ML-r2SCAN+rVV10 gives Nb3Bi2O3F16(001) surface [Pm, no. 6] an E_vac − E_VBM of 9.25 eV.
ML-GGA-PBEsol gives FeTiMoCu3 [P63mc, no. 186] a bulk modulus K of 194 GPa.
ML-r²SCAN predicts that a Pt2Si contact on InP(001) has a γ_int of 0.77 J/m².
ML-HSE06 predicts that SrLaCrRuO6 [P2] has an estimated band gap of 1.79 eV.
ML-HSE06 predicts that Ca3SiO [Pm-3m, no. 221] has an estimated band gap of 0.38 eV.
ML-r²SCAN predicts that KRbPu2As2O12 [P-1, no. 2] has an estimated band gap of 1.52 eV.
ML-r²SCAN gives CuAsF4 [P-42c, no. 112] a bulk modulus K of 17.6 GPa.
ML-r²SCAN gives Ba4Ti2VGa5Au10(001) surface [Cmmm, no. 65] a work function of 2.88 eV.
ML-r2SCAN+rVV10 gives the FeSi(110)/SnO2(100) interface (remark: this method failed a lab check) a W_sep of 2.38 J/m².
ML-r2SCAN+rVV10 predicts that CeGaI [P-3m1, no. 164] has a shear modulus μ of 16.3 GPa.
ML-r²SCAN gives LiFe2Pd3Al6 [P4mm] a ΔE_f of -0.57 eV/atom.
ML-RPBE gives NiCoGe(001) surface [P4/nmm, no. 129] a RPBE adsorption energy of CO of -1.16 eV.
ML-r2SCAN+rVV10 gives Ba4Ca6Mn5Bi5H5 [P21, no. 4] an estimated band gap of 0.60 eV.
ML-r²SCAN gives Na2Bi3Te9As2 [P2/c, no. 13] a direction-averaged coefficient of linear thermal expansion (CLTE) at 300 K of 21.2 10⁻⁶/K.
ML-r²SCAN gives the (122) surface of Ti9N [Amm2] a work function of 3.95 eV.
ML-r²SCAN gives the (10-14) surface of YZnSbO [R-3m] a specific surface energy of 0.50 J/m².
ML-r²SCAN predicts that NiTiGeO5 [C2/c, no. 15] has a ΔE_f of -2.19 eV/atom.
ML-r²SCAN predicts that Zr2AuGa2(110) surface [P4/mbm, no. 127] has a specific surface energy of 1.88 J/m².
ML-r²SCAN predicts that Yb3Pd4Ge4(100) surface [Immm, no. 71] has a specific surface energy of 1.26 J/m².
ML-r²SCAN predicts that La2Hf2SnTe3O18 [P21/c, no. 14] (at 300 K) has an isotopically pure lattice thermal conductivity of 4.6 W/(m·K).
ML-r²SCAN predicts that SrHf18Nb6Po3P8 [P-42m] has a ΔE_f of -0.80 eV/atom.
an ML model of a dielectric-dependent hybrid+SOC gives the Pb0.5Ba0.5ZrO3–SrHf0.5Zr0.5O3 heterointerface, coherently strained to (001)-oriented PrScO3 (remark: this method failed a lab check) a conduction band lineup (second layer measured from the first layer) of 1.01 eV.
ML-r2SCAN+rVV10 predicts that a Mo(110)/O-terminated PtCoO2(0001) stack (remark: this method failed a lab check) has a W_sep of 4.52 J/m².
ML-HSE06+SOC predicts that InAs0.4375P0.5625/In0.25Ga0.75Sb on GaSb(001) (remark: this method failed a lab check) has a conduction band lineup (second layer measured from the first layer) of 0.53 eV.
ML-r²SCAN predicts that Sr4MgRh [C2/c, no. 15] has an electrical resistivity at 300 K of 46.2 uOhm cm.
ML-r2SCAN with HSE06 band edges gives an YPb3 contact on 6H-SiC(0001) (remark: this method failed a lab check) an electron injection barrier of 1.11 eV.
ML-r2SCAN+rVV10 with HSE06 band edges gives fluorine at an interstitial site in Sr2CaP2 [Ibam, no. 72] (in the growth that favours it most) (remark: further charges may be stable) a defect formation energy with E_F halfway between the VBM and CBM of 0.79 eV.
ML-r2SCAN+rVV10 predicts that the Sc4C3(100)/TaP(101) interface (remark: this method failed a lab check) has a W_sep of 3.18 J/m².
ML-r²SCAN predicts that HoCo4B [P6/mmm, no. 191] has a ΔE_f of -0.26 eV/atom.
ML-r2SCAN, quasi-harmonic to first order gives HfYAg2 [P1, no. 1] a r2SCAN-calculated average linear thermal expansivity at T = 300 K of 12.0 10⁻⁶/K.
ML-r²SCAN predicts that Al4TiO8(20-1) surface [C2/m, no. 12] has an E_vac − E_VBM of 8.41 eV.
ML-r²SCAN gives a Ti5Sn3 contact on CdS(0001) a γ_int of -0.70 J/m².